ML-HSE06 gives orthorhombic TcCsTe (Pnma, No. 62) a predicted Eg of 1.19 eV.